Estimates, from a fitted model

Each compound, then its ML-estimated Poisson's ratio σ
DyCd₂Cl₇ | 0.31
Al₃Mo₅ | 0.27
Ba0.92S4Sb3.04Ge8.96 | 0.26
OsCl4 | 0.28
Ta0.9V0.1C0.99 | 0.22
RhC₀.₉₂O₀.₀₈ | 0.33
MoHg0.087Ga0.783 | 0.28
InAg5 | 0.37
V2Ge2O | 0.27
SmS₃ | 0.26
HPTeO₆ | 0.24
SeSiCu₂ (Fm-3m) | 0.33
C₄CuH₈N₄ | 0.29
La₁.₈₅Yb₀.₁₅C₂.₉₄₆ | 0.29
Sm₂BaFe₂O₇ | 0.29
AlTa₃C | 0.28